Rough figures, taken from calculations and perturbed at random

Crystal, Space group, System, Theory, Remark, Result
4H-SiC, P63mc, Ga-Be pair (Ga_Si–Be_Si), approximate HSE06, -, binding energy (positive if they attract) (between neutral defects) 0.33 eV
ZnO, -, vacancy-Na pair (V_O–Na_Zn), approximate HSE06, -, transition level below conduction band (+1/-1) 0.52 eV
Si, -, F-Au pair (F_i–Au_Si), approximate HSE06, -, transition level above valence band (+2/+1) -0.02 eV
AlN, -, H-Zn pair (H_i–Zn_Al), approximate HSE06, -, binding energy (positive if they attract) (Fermi level at the conduction band's bottom) -0.83 eV
alpha-quartz SiO2, -, F-Mg pair (F_i–Mg_Si), approximate HSE06, Mg_Si–F_i(+2) can rearrange into a lower defect; the host may rearrange around Mg_Si–F_i(+2); Mg_Si–F_i(+1) can rearrange into a lower defect; the host may rearrange around Mg_Si–F_i(+1); Mg_Si–F_i can rearrange into a lower defect, transition level above valence band (+2/+1) 0.49 eV
rhombohedral LaAlO3, R-3c, Sr-Hf pair (Sr_La–Hf_Al), approximate HSE06, -, transition level below conduction band (+2/+1) 5.29 eV
Si2N2O, Cmc21, Al on Si's site next to interstitial H, approximate HSE06, -, binding energy (positive if they attract) (Al_Si(-1) + H_i(-1) → Al_Si–H_i(-2)) -0.26 eV
diamond-cubic Ge, Fd-3m, As on Ge's site next to B on Ge's site, approximate HSE06, -, binding energy (positive if they attract) (between neutral defects) 0.66 eV
monoclinic ZrO2, P21/c, Ge on Zr's site next to Sc on Zr's site, approximate HSE06, -, binding energy (positive if they attract) (Ge_Zr(0) + Sc_Zr(0) → Ge_Zr–Sc_Zr(0)) 0.54 eV
alpha-quartz GeO2, P3121, vacancy-Y pair (V_O–Y_Ge), approximate HSE06, Y_Ge can rearrange into a lower defect, binding energy (positive if they attract) (between neutral defects) 2.01 eV
corundum Al2O3, R-3c, "interstitial Mo (Mo_i) diffusion, charge state +2, unpaired electrons: 2", approximate HSE06, "1 of the search's elastic bands or relaxations gave no result, which could hide a lower path", migration barrier (along [0 0 1]) 3.21 eV
beta-Ga2O3, C2/m, Ge-C pair (Ge_Ga–C_O), approximate HSE06, C_O–Ge_Ga(+5) may not be converged; the host may rearrange around C_O–Ge_Ga(+5), transition level above valence band (+5/+1) 1.81 eV
baddeleyite-type HfO2, -, Zr-Sn pair (Zr_Hf–Sn_Hf), approximate HSE06, -, binding energy (positive if they attract) (Sn_Hf(-2) + Zr_Hf(0) → Sn_Hf–Zr_Hf(-2)) 0.15 eV
2H-MoS2, P63/mmc, N on S's site next to P on S's site, approximate HSE06, N_S–P_S(-2) has its parts in two layers, transition level above valence band (0/-2) -0.07 eV
InP, -, C-C pair (C_P–C_P), approximate HSE06, -, binding energy (positive if they attract) (C_P(-1) + C_P(-1) + 4 h⁺ → C_P–C_P(+2)) 2.75 eV
wurtzite GaN, P63mc, Ge on Ga's site next to interstitial F, approximate HSE06, F_i can rearrange into a lower defect, binding energy (positive if they attract) (Fermi level at the valence band's top) -0.36 eV